1. CaPt$_9$Os$_2$ intermetallic (space group P4/mmm): ML-r2SCAN meta-GGA bulk modulus B 235 GPa
2. ZrFe5Ge (space group P4/nmm): ML-r2SCAN meta-GGA room-temperature resistivity 41.5 μΩ·cm